Estimated by a model fitted to DFT

Calculations on a nearest-neighbor pair of Y substituting for Ge and O on the Ge site in Ge-I with estimated HSE06 (remark: shallow levels aren't counted) yield a ε(+1/0) − E_V of 0.36 eV.

Calculations on vacancy-assisted Nb on Sc sites (with V_Sc) [-1] in Sc2O3 in Ia-3 (bixbyite) with ML-r2SCAN yield a migration energy of 3.24 eV.

With estimated HSE06, we obtain for the Sn_Si-Fe_i complex in 3C-SiC (remark: shallow levels aren't counted) a distance of the +1/0 level below the conduction band of 0.32 eV.

With ML-predicted HSE06, we obtain for the Be_Al-Fe_Al complex in α-Al2O3 (remark: shallow levels aren't counted) an energy of the +2/+1 transition above the valence band top of 0.39 eV.

Calculations on Pd substituting for Si next to the In_Si substitutional defect in silicon with ML-estimated HSE06 yield an energy gain upon In_Si(0) + Pd_Si(+1) → In_Si–Pd_Si(+1) of 1.31 eV.

Calculations on the +4 state of Si atom at an interstitial site in cuprite Cu2O with ML-estimated r2SCAN yield an energy barrier for diffusion (excluding formation) of 1.39 eV.

With ML-predicted HSE06, we obtain for a complex of I in place of one O atom and a Mn interstitial in monoclinic HfO2 (remark: shallow levels aren't counted) a +5/+4 level, VBM-referenced of 1.17 eV.

With surrogate HSE06, we obtain for a nearest-neighbor pair of substitutional Mg on the W sublattice and Lu replacing a W atom in bulk 2H-WS2 (remark: shallow levels aren't counted) a 0/-1 ionization level above the VBM of 0.05 eV.